Y$_5$Ti$_3$N$_8$ [R$\bar{3}$m], (01$\bar{1}$2)-oriented surface by ML-RPBE -> adsorption energy of C by RPBE 3.08 eV
InGaS$_3$ [Cc], (010)-oriented surface by an ML model of the study of adsorption in HSE06 (starting from r²SCAN's structures) -> adsorption energy of CO by HSE06 -0.31 eV
ordered K$_{0.75}$Na$_{2.25}$SrTaO$_5$ [Imma], (110)-oriented surface by an ML model of the study of adsorption in HSE06+D4 (starting from r²SCAN's structures) -> adsorption energy of O by HSE06+D4 1.59 eV
La$_2$ThB$_2$N$_4$ [Immm], (100)-oriented surface by ML-RPBE -> adsorption energy of C by RPBE 2.50 eV
Ta3Mo2B6 [Cmmm], (131) surface by ML-RPBE -> adsorption energy of CO by RPBE -1.40 eV
C$_3$MnN$_4$ [R$\bar{3}$m], (0001)-oriented surface by ML-DFT-r2SCAN -> adsorption energy of NH3 by r2SCAN -0.76 eV
ZnSnTe$_2$ [I$\bar{4}$2d], (001)-oriented surface by ML-RPBE -> adsorption energy of N by RPBE 1.93 eV
Ce2Fe2Hg [Cmmm], (010) surface by ML-DFT-r2SCAN -> adsorption energy of H2O by r2SCAN -0.59 eV
CaTi$_3$Al$_2$ [Cmmm], (110)-oriented surface by an ML model of the study of adsorption in HSE06 (starting from r²SCAN's structures) -> adsorption energy of NH2 by HSE06 -1.55 eV
Ta$_5$Si$_3$N [P6$_3$/mcm], (10$\bar{1}$1)-oriented surface by ML-BEEF-vdW, on RPBE's structures -> adsorption energy of N by BEEF-vdW -1.54 eV
NaCr$_3$O$_8$ [C2/m], (001)-oriented surface by an ML model of the study of adsorption in HSE06+D4 (starting from r²SCAN's structures) -> adsorption energy of O by HSE06+D4 3.89 eV
W$_3$Si [Pm$\bar{3}$n], (211)-oriented surface by an ML model of the study of adsorption in HSE06 (starting from r²SCAN's structures) -> adsorption energy of H by HSE06 -0.95 eV
Sr$_5$SnP [P4/mmm], (001)-oriented surface by an ML model of the study of adsorption in HSE06+D4 (starting from r²SCAN's structures) -> adsorption energy of H by HSE06+D4 -0.96 eV
indium(II) selenide (InSe) [Fm$\bar{3}$m], (111)-oriented surface by ML-DFT-r2SCAN -> adsorption energy of O by r2SCAN 0.92 eV
Ti4VBi2 [I4/mcm], (211) surface by an ML model of the study of adsorption in HSE06+D4 (starting from r²SCAN+rVV10's structures) -> adsorption energy of H by HSE06+D4 -1.21 eV
Ti$_4$SeGa$_{11}$ [I4/mmm], (111)-oriented surface by an ML model of the study of adsorption in HSE06+D4 (starting from r²SCAN's structures) -> adsorption energy of O by HSE06+D4 -0.95 eV